ML estimates for known or invented materials

With ML-DFT-r2SCAN, we obtain for the (114) surface of Co3WTi4 (space group No. 139) a workfunction of 4.40 eV.
Calculations on NiNdB (space group No. 129) with ML-r²SCAN+rVV10 yield a bulk modulus of 75 GPa.
Calculations on MgSbGe (space group No. 62) with ML-DFT-r2SCAN yield a bulk modulus of 44.9 GPa.
With ML-DFT-r2SCAN, we obtain for La3Ba (space group No. 166) an ωp of 2.27 eV.
With ML-r²SCAN+rVV10, we obtain for Nb and W on each other's sites in Nb2W2O11 (space group R-3m) (charge: 0) a site-exchange energy for two neighboring atoms of 1.25 eV.
With an ML model of an optimally tuned hybrid with spin-orbit coupling, we obtain for ordered Mg0.5Zn0.5Te (space group No. 115) an estimated electronic band gap of 2.89 eV.
With ML-DFT-r2SCAN, we obtain for SbPuO4 (space group No. 166) an electron band mass of 3.1 m_e.
With ML-DFT-r2SCAN, we obtain for Li2W6N9 (space group P-62m) a bulk modulus of 213 GPa.
With an ML model of a learned potential, we obtain for amorphous Al29Si28Ta23Y20 oxide a density ρ of 4.47 g/cm³.
With ML-DFT-r2SCAN, we obtain for Zr2HfS (space group No. 86) a shear modulus μ of 60 GPa.
Calculations on PtPd (space group No. 74) with ML-DFT-r2SCAN yield an average linear thermal expansion coefficient at 300 K of 10.6 10⁻⁶/K.
Calculations on N_{O} in MoO2 (space group No. 160) with ML-r²SCAN+rVV10 with HSE06 band edges (remark: further charges may be stable) yield an acceptor ionization energy (0/1-) of 0.32 eV.